Machine-learning estimates, not calculations

ML-estimated DFT-HSE06 gives Lu substituting for Hf next to In substituting for Hf in hafnium oxide [Pca2₁, orthorhombic] (remark: shallow levels aren't counted) a (0/-2) defect level above the top of the valence band of 1.07 eV.